Estimates, from a fitted model

compound | ML-estimated forbidden gap [electronvolts]
AsCd₃ISe₄ = 2.14
CuFSmTe = 1.87
As₂Ca₂O₂Se₃ = 1.84
NdNiS2 = 0.82
AgAuBaGeS₀.₂Se₃.₈ = 1.58
Ag₃Ga₁₃S₂₁ = 2.91
BiCsSiTe₄ = 0.91
O₄Se₄TiYb₄ = 0.88